# ML estimates for possibly hypothetical materials

MgCd4Si8Ni3O24 (space group No. 22), Li on the Cd site (Li_Cd), optimal growth conditions for forming the defect; ML-r2SCAN with HSE06 band edges (remark: further charges may be stable); formation energy with Fermi level in mid gap: 0.39 eV
interface of KTaO3 with Ba0.5Sr0.5ZrO3 on a (001) SrZr0.75Hf0.25O3 substrate; an ML model of a dielectric-dependent hybrid + SOC (remark: this method failed a lab check); electron barrier from the first layer into the second: 1.59 eV
P2Cr2O11 (space group C2/m), (20-1) surface; ML-r2SCAN+U+rVV10; surface energy: 0.25 J/m²
a-Si0.66La0.34O0.934N0.597; ML-r²SCAN (remark: a learned potential made the glass); formation energy: -2.45 eV/atom
Mg5Pt3 (space group No. 193); ML-r²SCAN; shear modulus: 37.2 GPa
Cs2InAsTe (space group No. 57); ML-HSE06; electronic permittivity: 5.37
monolayer MoSi2N4 contacted by As(0001); ML-r2SCAN+rVV10 with HSE06 band edges (remark: this method failed a lab check); electron barrier: 0.87 eV
SrZn2Te3 (space group Cc); ML-HSE06; estimated band gap: 2.17 eV
tetragonal LaOF(100)/orthorhombic MoO3(100) junction; ML-r2SCAN+rVV10 (remark: this method failed a lab check); work of separation: 0.42 J/m²
SnGe2N2 (space group No. 36), (100) facet; ML-r²SCAN; surface energy: 1.00 J/m²
P63mc GaN(11-20) on I-42d CuInS2(110); ML-r2SCAN+rVV10 with HSE06 band edges; valence offset (film less substrate): -1.09 eV
B11C12N9 (space group No. 187); ML-r²SCAN; electronic permittivity by r2SCAN: 6.51
Y6PtTe5 (space group C2/m), (010) surface; ML-r²SCAN; work function: 3.13 eV
monoclinic BaO2H2(001)/monoclinic Sc2Si2O7(010) junction; ML-r2SCAN+rVV10 (remark: this method failed a lab check); work of separation: 1.68 J/m²
Bi2CdO6 (space group No. 162); ML-PBEsol+U (remark: without LO-TO splitting); highest zone-center phonon frequency: 576 cm⁻¹
Ta2NbB3O12 (space group No. 167); ML-r²SCAN; static dielectric constant: 18.9